Surrogate-model predictions

| Compound | Symmetry | Case | Functional | Result |
|---|---|---|---|---|
| diamond cubic elemental silicon | Fd-3m | substitutional In dopant next to a substitutional vanadium dopant | ML-HSE06 | binding energy (positive if they attract) (In_Si(-1) + vanadium_Si(+1) → In_Si–vanadium_Si(0)) 1.03 eV |
| tetragonal SrTiO3 | - | Fe on Ti's site next to interstitial C | estimated HSE06 | binding energy (positive if they attract) (Fermi level at mid-gap) 0.55 eV |
| alpha-quartz GeO2 | - | Mg_Ge-C_i complex | estimated HSE06 | binding energy (positive if they attract) (Mg_Ge(0) + C_i(+2) → Mg_Ge–C_i(+2)) 2.47 eV |
| monoclinic ZrO2 | P21/c | In_Zr substitutional defect directly beside Na at a site normally held by Zr | ML-predicted HSE06 | complex binding energy, In_Zr(0) + Na_Zr(-1) → In_Zr–Na_Zr(-1) 0.83 eV |
| rutile SnO2 | - | complex of La at a Sn site and a Li_Sn substitution | ML-estimated HSE06 | binding energy of the +1 complex 2.21 eV |
| zinc-blende AlAs | - | Fe on Al's site next to interstitial H | estimated HSE06 | energy gain upon Fe_Al(0) + H_i(+1) → Fe_Al–H_i(+1) 0.37 eV |
| zinc-blende InP | F-43m | Mo_In-Zn_In pair | surrogate HSE06 | binding energy (positive if they attract) (between neutral defects) 1.42 eV |
| zinc-blende SiGe | F-43m | P on Si's site next to vanadium (V, which isn't a vacancy) on Si's site, an ordered alloy | ML-predicted DFT-HSE06 | association energy for P_Si[1+] + vanadium_Si[1-] → (P_Si–vanadium_Si)[0] (positive = bound) 0.38 eV |
| wurtzite GaN | - | Ta occupying one Ga site as a nearest neighbour of the Zr_Ga substitutional defect | surrogate HSE06 | binding energy for E_F pinned at mid-gap -0.78 eV |
| cubic CeO2 | - | Ce vacancy and the C_Ce substitutional defect on neighbouring sites | ML-estimated HSE06 | charge-conserving binding energy for C_Ce(0) + v_Ce(-4) → C_Ce–v_Ce(-4) 1.28 eV |
| Hf0.5Zr0.5O2 in hafnia's polar orthorhombic form, with Hf and Zr in alternate (001) planes | - | F-on-O substitution as a nearest neighbour of the Zn-on-Hf substitution | surrogate HSE06 | pair binding energy (F_O(+1) + Zn_Hf(0) → F_O–Zn_Hf(+1)) 0.53 eV |
| zinc-blende ZnSe | F-43m | nearest-neighbor pair of a F interstitial and La on the Zn site | ML-HSE06 | binding energy of the complex formed via La_Zn(+1) + F_i(-1) → La_Zn–F_i(0) 0.75 eV |
| bixbyite Y2O3 | - | one Te atom in place of a host O atom immediately neighbouring a single Be interstitial | estimated HSE06 | binding energy (positive if they attract) (Te_O(+2) + Be_i(+2) → Te_O–Be_i(+4)) -0.72 eV |
| monoclinic HfO2 | - | Si_Hf-Cr_i complex | ML-HSE06 | binding energy of the -2 complex 1.48 eV |
| 2H-WS2 | P63/mmc | C_i-C_i pair | ML-estimated HSE06 | binding energy for all-neutral constituents 3.91 eV |
| β-Ga2O3 | - | Ge_Ga-Ni_i complex | estimated HSE06 | binding energy, neutral complex from neutral partners 0.1 eV |
| beta-Si3N4 | P63/m | nearest-neighbor pair of an O_i interstitial and substitutional In on the Si sublattice | ML-predicted HSE06 | binding energy (positive if they attract) (Fermi level at mid-gap) -0.59 eV |
| anatase TiO2 | - | substitutional Y on the Ti sublattice beside Ca substituting for Ti | surrogate HSE06 | reaction energy gain for Ca_Ti(0) + Y_Ti(-1) → Ca_Ti–Y_Ti(-1) 0.15 eV |
| wurtzite AlN | - | O_N substitution paired with Sn replacing an Al atom | ML-estimated HSE06 | reaction energy gain for O_N(-1) + Sn_Al(-1) → O_N–Sn_Al(-2) 1.76 eV |
| romarchite (OSn) | - | substitutional P impurity at the Sn site next to vanadium in an interstitial position | ML-predicted HSE | binding energy (positive if they attract) (between neutral defects) 1.64 eV |
| alpha-quartz SiO2 | P3221 | Ga in place of one O atom next to interstitial K | ML-predicted HSE06 | pair binding energy (Ga_O(-1) + K_i(-1) → Ga_O–K_i(-2)) 0.61 eV |
| bulk 2H-MoS2 | - | W on the Mo sublattice and Ge on the Mo sublattice side by side | ML-estimated HSE06 | energy gain upon Ge_Mo(-2) + W_Mo(0) → Ge_Mo–W_Mo(-2) -0.18 eV |
| rock-salt MgO | - | Ti_Mg-Y_Mg pair | ML-predicted HSE06 | Fermi-level-dependent binding energy at the conduction band's bottom 0.6 eV |
| diamond-cubic Ge | Fd-3m | one O atom in an interstitial position in the first coordination shell of Bi at a site normally held by Ge | estimated HSE06 | binding energy of the pair in charge state +1 0.01 eV |
| hexagonal La2O3 | - | complex of substitutional C on the O sublattice and a Cu atom occupying a La site | estimated HSE06 | complex binding energy, C_O(+4) + Cu_La(-2) → C_O–Cu_La(+2) 3.35 eV |
| α-Al2O3 | - | complex of titanium on the aluminum site and a carbon interstitial | ML-HSE06 | fixed-charge binding energy (q = -1) 1.68 eV |
| fluorite CaF2 | - | O occupying one F site as a nearest neighbour of the Si_Ca substitutional defect | ML-predicted HSE06 | binding energy (positive if they attract) (O_F(-1) + Si_Ca(+2) → O_F–Si_Ca(+1)) 2.48 eV |
| crystalline InGaZnO4, with Ga and Zn ordered in rows | - | Ba_Zn-Zn_O complex | ML-estimated HSE06 | binding energy of the +2 complex 0.83 eV |
| zircon, ZrSiO4 | - | gallium on the silicon site next to substitutional tin on the silicon sublattice | ML-HSE06 | binding energy of the complex formed via Ga_Si(0) + Sn_Si(0) → Ga_Si–Sn_Si(0) 0.06 eV |
| GaSb-I | - | substitutional Si on the Ga site directly beside the K interstitial | ML-estimated HSE06 | fixed-charge binding energy for Si_Ga(+1) + K_i(+1) → Si_Ga–K_i(+2) -0.23 eV |
| In0.5Ga0.5As, with In and Ga in alternate (001) planes (the real alloy is mostly random) | - | Cl substituting for As next to a single Y atom replacing In | ML-estimated HSE06 | fixed-charge binding energy (q = +2) 0.28 eV |
| h-BN | P63/mmc | N on the B site beside a Lu_B substitution | surrogate HSE06 | binding energy (positive if they attract) (Fermi level at mid-gap) 1.29 eV |